Calculated results with some random noise added

At the approximate HSE06 level, the beryllium–vacancy complex (Be_Ga–V_Ga) in monoclinic Ga₂O₃ (remark: Be_Ga–v_Ga(0) can rearrange into a lower defect; Be_Ga–v_Ga can rearrange into a lower defect; v_Ga can rearrange into a lower defect) shows a binding energy (positive if they attract) (between neutral defects) of 0.81 eV.
At the approximate HSE06 level, B on C's site next to a vacancy of C in 3C-SiC (F-43m) shows a binding energy (positive if they attract) (Fermi level at the valence band's top) of 0.68 eV.
According to approximate HSE06, the phosphorus–oxygen complex (P_Si–Oᵢ) in α-quartz SiO₂ (P3₂21, #154) has a transition level above valence band (0/-1) of 3.26 eV.
According to approximate HSE06, the germanium–vacancy complex (Ge_Ga–V_Ga) in Ga1 N1 has a transition level above valence band (0/-1) of 1.49 eV.
According to approximate HSE06, Ga on Zr's site next to Ta on Zr's site in monoclinic ZrO2 (P21/c) (remark: the host may rearrange around Ga_Zr–Ta_Zr(+2)) has a transition level below conduction band (+2/+1) of 4.28 eV.
According to approximate r2SCAN, migration of the B_La–V_La pair in hexagonal La₂O₃ (P3̄m1, #164) (-3 charge state) has a migration barrier (within the (0 0 1) plane) of 1.82 eV.
At the approximate r2SCAN level, interstitial sodium (Naᵢ) diffusion in monoclinic HfO₂ (P2₁/c, #14) (+1 charge state) shows a migration barrier (within the (-1 0 2) plane) of 2.58 eV.
At the approximate HSE06 level, the lithium–vacancy complex (Li_Zn–V_In) in monoclinic Ga1 In1 O4 Zn1 (P2/m, #10) (an ordered alloy) (remark: Li_Zn–v_In(0) can rearrange into a lower defect; the host may rearrange around Li_Zn–v_In(0); Li_Zn–v_In can rearrange into a lower defect; the host may rearrange around v_In(0)) shows a binding energy (positive if they attract) (between neutral defects) of 1.11 eV.
According to approximate HSE06, the bismuth–nitrogen complex (Bi_Ge–N_Ge) in Ge has a binding energy (positive if they attract) (Bi_Ge(+1) + N_Ge(-1) → Bi_Ge–N_Ge(0)) of 1.59 eV.
At the approximate HSE06 level, the silicon–silicon complex (Si_Hf–Si_Hf) in tetragonal Hf1 O4 Si1 (I4₁/amd, #141) shows a transition level below conduction band (0/-2) of 2.82 eV.
At the approximate HSE06 level, the aluminum–vacancy complex (Al_Zn–V_Zn) in zincblende ZnS (remark: the host may rearrange around Al_Zn–v_Zn(+1)) shows a transition level above valence band (+1/-1) of 0.23 eV.
According to approximate HSE06, the chlorine–gallium complex (Cl_O–Ga_Al) in alpha-Al₂O₃ has a transition level above valence band (+1/-1) of 6.03 eV.
According to approximate HSE06, the boron–indium complex (B_Ga–In_Ga) in As1 Ga1 has a binding energy (positive if they attract) (B_Ga(0) + In_Ga(0) → B_Ga–In_Ga(0)) of -0.06 eV.
According to approximate HSE06, the aluminum–sulfur complex (Al_C–S_C) in diamond (C) has a transition level above valence band (0/-1) of 4.37 eV.
At the approximate HSE06 level, the aluminum–nitrogen complex (Al_Zr–N_O) in monoclinic ordered Hf₀.₅Zr₀.₅O₂ (Pc, #7) (an ordered alloy) shows a transition level below conduction band (+1/-1) of 2.76 eV.
According to approximate HSE06, the aluminum–boron complex (Al_Si–B_Si) in beta-Si₃N₄ has a binding energy (positive if they attract) (between neutral defects) of 0.71 eV.
According to approximate HSE06, the carbon–chlorine complex (C_Si–Clᵢ) in Si has a binding energy (positive if they attract) (Fermi level at mid-gap) of 0.36 eV.
According to approximate HSE06, the fluorine–vacancy complex (F_O–V_Sn) in rutile SnO₂ (P4₂/mnm, #136) (remark: the host may rearrange around F_O–v_Sn(0); F_O–v_Sn can rearrange into a lower defect) has a transition level above valence band (0/-2) of 1.8 eV.
According to approximate HSE06, the aluminum–nitrogen complex (Al_Si–N_O) in zircon (ZrSiO₄) (remark: the host may rearrange around N_O(+4)) has a binding energy (positive if they attract) (Al_Si(-1) + N_O(+4) → Al_Si–N_O(+3)) of 4.06 eV.
According to approximate HSE06, the lithium–nitrogen complex (Li_Mg–N_O) in Mg1 O1 has a binding energy (positive if they attract) (Li_Mg(-1) + N_O(0) → Li_Mg–N_O(-1)) of 0.02 eV.
At the approximate HSE06 level, As on B's site next to Si on B's site in cubic BAs (F-43m) shows a binding energy (positive if they attract) (As_B(0) + Si_B(+1) + e⁻ → As_B–Si_B(0)) of 0.19 eV.
At the approximate HSE06 level, the fluorine–zinc complex (F_O–Zn_In) in bixbyite In₂O₃ shows a binding energy (positive if they attract) (F_O(+1) + Zn_In(-1) → F_O–Zn_In(0)) of 0.84 eV.
At the approximate HSE06 level, the chlorine–nitrogen complex (Cl_Te–N_Te) in Te1 Zn1 shows a binding energy (positive if they attract) (Cl_Te(+1) + N_Te(-1) → Cl_Te–N_Te(0)) of 0.29 eV.